{"formula": "ErGa₂O₄Br", "sg": "P4/mmm, #123", "xc": "ML-HSE06", "remark": "4f levels left out", "estimated band gap [eV]": 3.76}
{"formula": "In₀.₂₅Al₀.₆₈₇₅Ga₀.₀₆₂₅N–InₓAl₁₋ₓN (x = 0.0625) heterointerface on a (0001) Al₀.₄₃₇₅Ga₀.₅₆₂₅N substrate", "xc": "ML-HSE06 + spin-orbit coupling", "remark": "this method failed a lab check", "hole barrier from the first layer into the second [eV]": 0.46}
{"formula": "Mg in Ag at 800 K", "xc": "ML-r2SCAN", "free energy of segregation to grain boundaries [eV]": -0.13}
{"formula": "glassy Si₁₈.₈La₁₇.₄O₆₃.₈", "xc": "ML-r2SCAN+rVV10", "remark": "a learned potential made the glass", "density [g/cm³]": 4.57}
{"formula": "Sr₂Ag₉Rh₃Au₂", "sg": "P2/c, #13", "xc": "ML-r2SCAN", "estimated band gap [eV]": 0.00}
{"formula": "olivine-type LiScSiO₄", "case": "temp. 300 K", "xc": "ML-r2SCAN", "isotopically pure lattice thermal conductivity [W/(m K)]": 4.5}
{"formula": "amorphous Ge45Si13S36Se6", "xc": "ML-r2SCAN+D3", "remark": "a learned potential made the glass", "formation energy [eV/atom]": -0.18}
{"formula": "strontium yttrate", "sg": "Pnma, #62", "case": "V(O) migration, ion charge: -2, path: the easiest", "xc": "ML-HSE06 on a learned potential's paths", "migration barrier [eV]": 0.60}